Machine-learning estimates, not calculations

{"compound": "rhombohedral LiPb(10-11)/tetragonal SnO2(100) interface", "method": "estimated r2SCAN+rVV10", "remark": "this method failed a lab check: work of separation", "work per unit area to separate the interface into two free surfaces [J/m²]": 1.82}
{"compound": "P63mc MoN(11-20) on Pm-3m YB6(111)", "method": "estimated r2SCAN+rVV10", "work per unit area to separate the interface into two free surfaces [J/m²]": 2.86}